Surrogate-model predictions

formula, symmetry, case, theory, remark, result
α-quartz SiO2, P3221, F on O's site next to Se on O's site, surrogate HSE06, shallow levels aren't counted, transition level above valence band (+2/+1) 0.56 eV
rutile SnO2, P42/mnm, Ni on Sn's site next to Y on Sn's site, surrogate HSE06, shallow levels aren't counted, transition level above valence band (-1/-2) 1.86 eV
molybdenite (MoS2), "P63/mmc, hexagonal", N_S-V_S associate, surrogate HSE06, shallow levels aren't counted, transition level above valence band (0/-1) 0.62 eV
monoclinic Ga2O3, -, C_Ga-Ca_Ga associate, ML-estimated HSE06, shallow levels aren't counted, transition level above valence band (+2/+1) 0.37 eV
wurtzite ZnO, P63mc, Sn on Zn's site next to Ta on Zn's site, surrogate HSE06, shallow levels aren't counted, transition level above valence band (+2/+1) 2.29 eV
wurtzite GaN, P63mc, interstitial H next to interstitial Li, estimated HSE06, shallow levels aren't counted, transition level above valence band (+2/0) 2.21 eV
HfZrO4, "Pc, monoclinic", "F_O-Ti_Zr associate, chemically ordered alloy", estimated HSE06, shallow levels aren't counted, transition level above valence band (+1/0) 3.48 eV
monoclinic HfO2, "P21/c, monoclinic", C_O-Na_Hf associate, estimated HSE06, shallow levels aren't counted, transition level above valence band (+3/+1) 2.38 eV